Estimated by a model fitted to DFT

{"formula": "tetragonal CrO2(110)/rhombohedral KTbS2(10-14)", "xc": "ML-r2SCAN+rVV10", "remark": "this method failed a lab check: work of separation", "work of separation [J/m²]": 0.87}
{"formula": "orthorhombic Pd7Se4(110)/Td-WTe2(001)", "xc": "ML-r2SCAN+rVV10", "work of separation [J/m²]": 0.94}
{"formula": "CsCl-type ThTe(100)/hexagonal LaZn5(0001)", "xc": "ML-r2SCAN+rVV10", "work of separation [J/m²]": 2.85}
{"formula": "orthorhombic BaPd(010)/hexagonal Pd2Si(10-10)", "xc": "ML-r2SCAN+rVV10", "work of separation [J/m²]": 1.79}
{"formula": "R-3c Ti2O3(0001) on Cmcm ZrSi2(010)", "xc": "ML-r2SCAN+rVV10", "work of separation [J/m²]": 2.54}
{"formula": "Cmcm TiSi2(010) on P63/mmc InSe(0001)", "xc": "ML-r2SCAN+rVV10", "remark": "this method failed a lab check: work of separation", "work of separation [J/m²]": 1.05}
{"formula": "Be(0001)/YVO4(100)", "xc": "ML-r2SCAN+rVV10", "remark": "this method failed a lab check: a work of adhesion's change between two substrates", "work of separation [J/m²]": 0.7}
{"formula": "F-43m GaSb(110) on P42/mnm GeO2(110)", "xc": "ML-r2SCAN+rVV10", "work of separation [J/m²]": 0.87}
{"formula": "cubic ScAl3(110)/face-centered cubic Ag(111)", "xc": "ML-r2SCAN+rVV10", "work of separation [J/m²]": 2}
{"formula": "cubic SrPd2(111)/cubic HfO2(111)", "xc": "ML-r2SCAN+rVV10", "remark": "this method failed a lab check: work of separation", "work of separation [J/m²]": 1.2}
{"formula": "cubic LaRh2(111)/trigonal Pr2O2S(0001)", "xc": "ML-r2SCAN+rVV10", "remark": "this method failed a lab check: work of separation", "work of separation [J/m²]": 1.26}
{"formula": "P63/mmc CaIn2P2(10-10) on F-43m TiCoSb(110)", "xc": "ML-r2SCAN+rVV10", "work of separation [J/m²]": 1.44}
{"formula": "Al(111)/α-cristobalite-type SiO2(111)", "xc": "ML-r2SCAN+rVV10", "remark": "this method failed a lab check: a work of adhesion's change between two substrates", "work of separation [J/m²]": 0.82}
{"formula": "cubic TiIr3(100)/tetragonal NbP(001)", "xc": "ML-r2SCAN+rVV10", "work of separation [J/m²]": 5.48}
{"formula": "rhombohedral ZnGeO3(0001)/trigonal Ag2BaS2(0001)", "xc": "ML-r2SCAN+rVV10", "work of separation [J/m²]": 0.84}
{"formula": "tetragonal TaP(001)/tetragonal CdSnP2(110)", "xc": "ML-r2SCAN+rVV10", "remark": "this method failed a lab check: work of separation", "work of separation [J/m²]": 3.26}
{"formula": "C15 LuIr2(100)/β-W(100)", "xc": "ML-r2SCAN+rVV10", "work of separation [J/m²]": 5.87}
{"formula": "hexagonal Na3Sb(10-10)/perovskite YScO3(110)", "xc": "ML-r2SCAN+rVV10", "work of separation [J/m²]": 1.1}
{"formula": "Pm-3m TiIr3(110) on P63/mmc Ta2GaC(0001)", "xc": "ML-r2SCAN+rVV10", "work of separation [J/m²]": 6.37}
{"formula": "fcc Au(100)/tetragonal VNi3(101)", "xc": "ML-r2SCAN+rVV10", "work of separation [J/m²]": 3.82}
{"formula": "cubic CdSe(100)/cubic NaBr(100)", "xc": "ML-r2SCAN+rVV10", "work of separation [J/m²]": 0.44}
{"formula": "cubic ZrRh3(111)/rhombohedral ZnSnF6(11-20)", "xc": "ML-r2SCAN+rVV10", "remark": "this method failed a lab check: work of separation", "work of separation [J/m²]": 1.4}
{"formula": "orthorhombic SnS(100)/trigonal Nd2O2Se(0001)", "xc": "ML-r2SCAN+rVV10", "work of separation [J/m²]": 0.51}
{"formula": "cubic Ir(100)/orthorhombic TiGe2(010)", "xc": "ML-r2SCAN+rVV10", "work of separation [J/m²]": 4.57}
{"formula": "face-centered cubic Ag(100)/cubic InP(111)B", "xc": "ML-r2SCAN+rVV10", "remark": "this method failed a lab check: work of separation", "work of separation [J/m²]": 1.43}
{"formula": "orthorhombic CoGe2(201)/tetragonal MnAl(001)", "xc": "ML-r2SCAN+rVV10", "work of separation [J/m²]": 3.08}
{"formula": "monoclinic Hf2Te(001)/trigonal AgScSe2(10-14)", "xc": "ML-r2SCAN+rVV10", "remark": "this method failed a lab check: work of separation", "work of separation [J/m²]": 0.99}
{"formula": "hexagonal TiB2(10-11)/trigonal Ti3O(0001)", "xc": "ML-r2SCAN+rVV10", "work of separation [J/m²]": 4.72}
{"formula": "tetragonal WSi2(001)/hexagonal TaB2(10-11)", "xc": "ML-r2SCAN+rVV10", "work of separation [J/m²]": 2.71}
{"formula": "P6/mmm TaB2(0001) on R-3m GaGeTe(0001)", "xc": "ML-r2SCAN+rVV10", "remark": "this method failed a lab check: work of separation", "work of separation [J/m²]": 1.2}
{"formula": "orthorhombic Ti6Ge5(011)/cubic Ir(111)", "xc": "ML-r2SCAN+rVV10", "work of separation [J/m²]": 4.82}
{"formula": "B2 VTc(100)/cubic RhSi(100)", "xc": "ML-r2SCAN+rVV10", "work of separation [J/m²]": 4.32}